All values below are estimates from a machine-learned model of what the named method would give, not calculations or measurements. Some random noise has been added.

Turning to the complex formed by tellurium at the carbon position and cobalt in an interstitial position in 4H-carborundum, the estimated DFT-HSE06 binding energy of the complex (neutral pair from neutral constituents, energy cost of separating the pair) amounts to about 0.1 eV.
For the Ta_i defect attached to a dopant-vacancy complex of composition P2V in α-Ge, the estimated DFT-HSE06 interstitial trapping energy (energy before capture minus energy after, neutral charge states throughout) is 3.2 eV.
Modelling Sb on Ge's site next to Sc on Ge's site in zinc-blende SiGe (F-43m, an ordered alloy) with estimated DFT-HSE06, one finds that the binding energy (positive if they attract) (between neutral defects) is 1.32 eV.
With estimated DFT-HSE06, the trapping energy (energy released when the neutral cluster binds one more neutral interstitial) for a single hydrogen interstitial attached to a cluster of four C substituted next to a vacancy in diamond cubic silicon (Fd$\bar{3}$m, no. 227) is 3.0 eV.
Within estimated DFT-r2SCAN, the interface segregation energy (lowest-energy interface site minus semiconductor bulk site) for the Er/Si (111) interface with carbon substituting for Si (remark: an idealized interface) comes to -0.5 eV.
For reference, the estimated DFT-HSE06 trapping energy (energy released when the neutral cluster binds one more neutral interstitial) for an extra titanium atom between lattice sites added to a monovacancy with four In substituted in its first shell in diamond-cubic Ge (Fd-3m) is 1.7 eV.
For niobium at an interstitial site placed at the amorphous La2O3-on-Si (100) interface (remark: an idealized interface; a learned potential made the glass), the estimated DFT-r2SCAN interface segregation energy is 0.0 eV.
Entry for Sb on Si's site next to Ta on Si's site in diamond cubic Si (Fd-3m): estimated DFT-HSE06 binding energy (positive if they attract) (between neutral defects) = 1.0 eV.
Within estimated r2SCAN+rVV10, the relaxed separation work (lower of the values for leaving the impurity on the film or on the substrate) for Ag (111) on IrO2 (100) (rutile type) with an amount of sulfur equivalent to 1/2 ML where the two meet (remark: this method has passed no lab check, and failed one on pairs that react) comes to 1.57 J m⁻².
Estimated r2SCAN+rVV10 | a layer of La (001) on a substrate of La2O3 (0001) (A-type sesquioxide type) with oxygen at an areal density of 7.5 nm^-2 sandwiched between them (remark: this method failed a lab check: a work of adhesion's change between two substrates) | interfacial work of separation | about 1.5 J m⁻²
For magnesium at a site normally held by Si placed at the ZrW2-on-Si (100) interface (remark: an idealized interface), we find the estimated DFT-r2SCAN interface segregation energy (lowest-energy interface site minus semiconductor bulk site) to be -3.0 eV.
Our estimated DFT-r2SCAN estimate of the segregation energy for carbon on a host lattice site placed at the LaRh3-on-Si (111) interface (remark: an idealized interface) is -1.2 eV.
Within the estimated DFT-r2SCAN approximation, the dopant segregation energy (best interface site relative to the semiconductor interior, negative if the interface is preferred) for interstitial nitrogen at the boundary between Ge (110) and a film of Hf (hcp) (remark: an idealized interface) takes the value -2.78 eV.
The neutral complex binding energy obtained with estimated DFT-HSE06 for the first-neighbour pair formed by an extra niobium atom on the monolayer and phosphorus on the Se sublattice in 1L MoSe2 is 1.28 eV.
Note on a complex of substitutional Cl on the O site and an interstitial Ta atom in beta-Ga$_2$O$_3$ (C2/m, monoclinic): binding energy (positive if they attract) (between neutral defects) with estimated DFT-HSE06 is -1.6 eV.
